Estimated by a model fitted to DFT

- monoclinic HfO2 (P2_1/c), vanadium in an interstitial position adjacent to Sn substituting for Hf: ML-DFT-HSE06 (remark: shallow levels aren't counted) acceptor ionization energy (-1/0) 4.26 eV